O5 Sr2 W1 [Pnma, No. 62] by ML-r²SCAN shifted to the HSE06 gap => absorption coefficient at 589 nm from direct transitions 0.0 per μm
Ge10 Pd4 Sc6 Sr1 [P1, No. 1] by ML-DFT-r2SCAN => interband contribution to ε_2 at 3 eV 15.9